Machine-learning estimates (not calculations):

crystal  functional  remark  work of separation [J/m²]
B3 beryllium telluride (110) grown on cubic titanium nickel tin (110)  ML-r2SCAN+rVV10  this method failed a lab check  1.97
cubic barium telluride (100) grown on rhombohedral bismuth telluride (0001)  ML-r2SCAN+rVV10  this method failed a lab check  0.33
α-Co2Si (001) grown on orthorhombic dimolybdenum carbide (010)  ML-r2SCAN+rVV10  this method failed a lab check  4.57
orthorhombic disilicon dinitride oxide (110) grown on hexagonal aluminum nitride (10-10)  ML-r2SCAN+rVV10  this method failed a lab check  2.93
I4/m Ti5Se4(100) on P-4m2 InGaP2(100) [zincblende (110)]  ML-r2SCAN+rVV10  this method failed a lab check  0.56
P-3m1 SrMg2Sb2(0001) on P63/mmc BN(0001)  ML-r2SCAN+rVV10  this method failed a lab check  0.32
B2 YbIn (100) grown on rhombohedral molybdenum disulfide (0001)  ML-r2SCAN+rVV10  this method failed a lab check  1.48
3C-Ag (100) grown on tetragonal germanium dioxide (101)  ML-r2SCAN+rVV10  this method failed a lab check  1.13
rutile-type iridium oxide (110) grown on face-centered cubic rhodium (100)  ML-r2SCAN+rVV10  this method failed a lab check  2.94
trigonal lanthanum oxide (0001) grown on β-Li3Sb (111)  ML-r2SCAN+rVV10  this method failed a lab check  0.91
C2/m In2Ge2O7(010) on Pnma CaZrO3(010)  ML-r2SCAN+rVV10  this method failed a lab check  2.13
Pnma PdSi(011) on R-3 MgTiO3(01-12)  ML-r2SCAN+rVV10  this method failed a lab check  1.29
R-3m GaGeTe(0001) on Pnma YScO3(001), fit 2  ML-r2SCAN+rVV10  this method failed a lab check  0.32
orthorhombic SrGd2O4 (100) grown on orthorhombic Sr2SnS4 (100), coincidence cell 2  ML-r2SCAN+rVV10  this method failed a lab check  0.90
orthorhombic red lead (100) grown on cubic aluminum arsenide (100)  ML-r2SCAN+rVV10  this method failed a lab check  2.12
orthorhombic antimony selenide (100) grown on cubic barium stannate (100)  ML-r2SCAN+rVV10  this method failed a lab check  0.55
marcasite-type nickel diantimonide (010) grown on indium monoselenide (0001) [P-6m2]  ML-r2SCAN+rVV10  this method failed a lab check  0.27
Pm-3m CoAl(110) on R-3c InF3(10-14)  ML-r2SCAN+rVV10  this method failed a lab check  1.68
B3 beryllium telluride (110) grown on trigonal barium antimonate (10-11)  ML-r2SCAN+rVV10  this method failed a lab check  1.12
monoclinic SrBiO3 (010) grown on cubic gallium antimonide (110)  ML-r2SCAN+rVV10  this method failed a lab check  1.65
hexagonal ruthenium (0001) grown on hexagonal LaZn5 (10-10)  ML-r2SCAN+rVV10  this method failed a lab check  3.76
cubic scandium monosulfide (100) grown on trigonal hafnium disulfide (0001)  ML-r2SCAN+rVV10  this method failed a lab check  0.90
hexagonal gallium nitride (11-20) grown on tetragonal K2HgO2 (001)  ML-r2SCAN+rVV10  this method failed a lab check  0.75
titanium dioxide (100) [P42/mnm] grown on orthorhombic V2B3 (010)  ML-r2SCAN+rVV10  this method failed a lab check  2.57